Estimated by a model fitted to DFT

crystal  space group  system  theory  result
monoclinic hafnium(IV) oxide  No. 14  Cr_i-W_Hf pair  estimated hybrid DFT (HSE06)  binding energy (positive if they attract) (W_Hf(+2) + Cr_i(+2) → W_Hf–Cr_i(+4)) -0.55 eV
4H-carborundum  -  Co_i-N_Si pair  ML-estimated hybrid DFT (HSE06)  binding energy (positive if they attract) (Fermi level at the valence band's top) -0.28 eV
ordered Hf0.5Zr0.5O2  No. 7  H_i-Si_Zr pair, alloy in an ordered configuration  surrogate hybrid DFT (HSE06)  binding energy (positive if they attract) (between neutral defects) 1.08 eV
theta-aluminum(III) oxide  -  Fe_i-S_O pair  ML-predicted hybrid DFT (HSE06)  binding energy (positive if they attract) (S_O(+1) + Fe_i(+2) → S_O–Fe_i(+3)) -0.02 eV
indium gallium zinc oxide  No. 10  Si_Zn-Ag_In pair, alloy in an ordered configuration  surrogate hybrid DFT (HSE06)  binding energy (positive if they attract) (Fermi level at the valence band's top) -0.09 eV